Values estimated by a neural network for real and hypothetical materials (not first-principles results).

## InAs(100) with a ScSi overlayer
ML-r²SCAN results
interface energy: -0.23 J/m²

## largely disordered Zr3Pt on amorphous HfO2, interfacial oxygen 4.5 nm⁻²
ML-r²SCAN results
remark: a learned potential made the glass
unrelaxed work of separation: 3.87 J/m²

## monoclinic Ba3SrSb2O9 (space group C2/c)
ML-r²SCAN results
static dielectric constant: 20.5

## rhombohedral Bi2CdSe2S2 (space group R-3m), at 300 kelvin
ML-r2SCAN+rVV10 results
isotopically pure lattice thermal conductivity: 1.96 W/(m K)

## Sn2P2S6 (space group Cmcm), S on Sn's site, in the growth that favours it most
ML-r2SCAN+rVV10 with HSE06 band edges results
remark: further charges may be stable
formation energy with Fermi level in mid gap: 0.95 eV

## monoclinic Ca2Fe(BO3)2 (space group C2/m)
ML-HSE results
electronic permittivity: 3.18

## cubic CaCu10Pd15S6 (space group Pm-3n), Pd_i diffusion, path: the easiest
ML-r2SCAN on a learned potential's paths results
migration barrier: 0.51 eV

## monoclinic TlCd5Cl11 (space group C2/m), migration of the Cl vacancy, ion charge: -1, path: the easiest
ML-r2SCAN+rVV10 on a learned potential's paths results
migration barrier: 0.70 eV

## Ca9Ti3Mn3O17 (space group Pmn21)
ML-r2SCAN+U results
formation energy: -3.05 eV/atom

## glassy Fe-Si-B-Al (16 at.% Si, 11 at.% B and 10 at.% Al, balance Fe)
ML-r²SCAN results
remark: a learned potential made the glass
formation energy: -0.08 eV/atom

## Sb2NiTiO6 (space group R3)
ML-r2SCAN+U results
hole mass: 2.01 m_e

## ML antimonene/Os(0001) interface
ML-r2SCAN+rVV10 with HSE06 band edges results
remark: this method failed a lab check
electron barrier: 0.92 eV